Machine-learning estimates, not calculations

hexagonal lithium phosphide (10-10) covered by hexagonal boron nitride (0001) | surrogate r2SCAN+rVV10 | interface separation energy: 0.22 J/m^2
cubic zirconium carbide (100) covered by cubic HoRh (110) | surrogate r2SCAN+rVV10 | interface separation energy: 2.52 J/m^2
orthorhombic Zr2Se (100) covered by cubic YRh2 (110) | surrogate r2SCAN+rVV10 | interface separation energy: 2.63 J/m^2
orthorhombic AgCd2GaS4 (100) covered by cubic nickel (100) | surrogate r2SCAN+rVV10 (remark: this method failed a lab check: work of separation) | interface separation energy: 2.7 J/m^2
C2/m Nb6C5(110) on R-3m RbHoO2(0001) | surrogate r2SCAN+rVV10 (remark: this method failed a lab check: work of separation) | interface separation energy: 0.46 J/m^2
R-3m Ti8C5(01-12) on Pm-3m VRh3(100) | surrogate r2SCAN+rVV10 | interface separation energy: 4.26 J/m^2
tetragonal platinum manganese (110) covered by tetragonal indium (101) | surrogate r2SCAN+rVV10 | interface separation energy: 2.37 J/m^2
Fm-3m Co2FeGa(100) on Fm-3m PbF2(110) | surrogate r2SCAN+rVV10 (remark: this method failed a lab check: work of separation) | interface separation energy: 0.96 J/m^2
hexagonal nickel antimonide (10-10) covered by cubic LaRu2 (100) | surrogate r2SCAN+rVV10 | interface separation energy: 2.61 J/m^2
cubic strontium fluoride (111) covered by hexagonal SrPd5 (0001) | surrogate r2SCAN+rVV10 (remark: this method failed a lab check: work of separation) | interface separation energy: 0.55 J/m^2
Imma BaAg2(121) on Fm-3m Au(111) | surrogate r2SCAN+rVV10 | interface separation energy: 1.9 J/m^2
Pm-3m TbMg(111) on P63/mmc Ti2GaC(0001) | surrogate r2SCAN+rVV10 | interface separation energy: 2.9 J/m^2
cubic MgPd (110) covered by tetragonal titanium hydride (112) | surrogate r2SCAN+rVV10 | interface separation energy: 2.3 J/m^2
Fd-3m SrPd2(110) on P63/mmc RhTe(10-10) | surrogate r2SCAN+rVV10 | interface separation energy: 1.81 J/m^2
tetragonal copper zinc germanium selenide (101) covered by orthorhombic Hf3AlN (021) | surrogate r2SCAN+rVV10 (remark: this method failed a lab check: work of separation) | interface separation energy: 2.9 J/m^2
cubic palladium (110) covered by cubic Co2MnAl (100) | surrogate r2SCAN+rVV10 | interface separation energy: 4.73 J/m^2
cubic cadmium oxide (100) covered by tetragonal pentamolybdenum trisilicide (100) | surrogate r2SCAN+rVV10 (remark: this method failed a lab check: work of separation) | interface separation energy: 2.11 J/m^2
cubic carbon (110) covered by monoclinic Cu2SiS3 (010) | surrogate r2SCAN+rVV10 | interface separation energy: 1.57 J/m^2
hexagonal V2GaC (0001) covered by cubic Sc3InN (110) | surrogate r2SCAN+rVV10 | interface separation energy: 2.45 J/m^2
tetragonal PZT 50/50 (110) [perovskite (100)] covered by rhombohedral PdCoO2 (0001) | surrogate r2SCAN+rVV10 (remark: this method failed a lab check: work of separation) | interface separation energy: 2.23 J/m^2
cubic thallium bromide (110) covered by orthorhombic strontium indate (001) | surrogate r2SCAN+rVV10 | interface separation energy: 0.8 J/m^2
monoclinic yttrium tantalate (001) covered by cubic ScPt3 (110) | surrogate r2SCAN+rVV10 (remark: this method failed a lab check: work of separation) | interface separation energy: 1.68 J/m^2
cubic TiRu (100) covered by hexagonal nickel antimonide (10-10) | surrogate r2SCAN+rVV10 | interface separation energy: 2.83 J/m^2
cubic aluminum arsenide (100) covered by orthorhombic Bi2Al4O9 (001) | surrogate r2SCAN+rVV10 | interface separation energy: 1.51 J/m^2
hexagonal barium aluminate (0001) covered by cubic copper (111) | surrogate r2SCAN+rVV10 (remark: this method failed a lab check: work of separation) | interface separation energy: 1.21 J/m^2
orthorhombic SrNbO3 (101) covered by tetragonal yttrium disilicide (001) | surrogate r2SCAN+rVV10 | interface separation energy: 2.32 J/m^2
tetragonal Nb3Si2 (110) covered by cubic tantalum (100) | surrogate r2SCAN+rVV10 | interface separation energy: 5.03 J/m^2
cubic beryllium sulfide (110) covered by hexagonal ruthenium (10-11) | surrogate r2SCAN+rVV10 (remark: this method failed a lab check: work of separation) | interface separation energy: 2.04 J/m^2
cubic thorium (100) covered by cubic LaCd (100) | surrogate r2SCAN+rVV10 | interface separation energy: 1.74 J/m^2
tetragonal V3S (100) covered by orthorhombic ZrPtGe (001) | surrogate r2SCAN+rVV10 | interface separation energy: 3.38 J/m^2
cubic barium stannate (100) covered by monoclinic hafnium tritelluride (001) | surrogate r2SCAN+rVV10 (remark: this method failed a lab check: work of separation) | interface separation energy: 0.51 J/m^2
cubic magnesium sulfide (100) covered by monoclinic niobium diarsenide (20-1) | surrogate r2SCAN+rVV10 (remark: this method failed a lab check: work of separation) | interface separation energy: 0.42 J/m^2